A machine-learned model estimated all of the following values to approximate the stated functional; they are not calculations or measurements. Some random noise has been added.

With exchange and correlation described by ML-estimated HSE06, the association energy (neutral pair from neutral constituents, positive = bound) for the complex formed by a Zr substitutional on Si and Ta in an interstitial position in 4H-SiC is 0.9 eV.
Our ML-estimated HSE06 estimate of the pairing energy for neutral defects (positive = bound) for interstitial S next to interstitial vanadium in zinc-blende SiGe (F-43m, an ordered alloy) is about 1.3 eV.
This section concerns diamond-cubic Ge containing an extra N atom between lattice sites attached to the Mg3V cluster (remark: all defects neutral), whose stepwise interstitial binding energy in ML-estimated HSE06 is about 4.71 eV.
The predicted association energy for neutral defects (energy cost of separating the pair) for the Ga-Ti pair (Ga_Ca–Ti_i) in CaF2 (#225), using ML-estimated HSE06, is 1.68 eV.
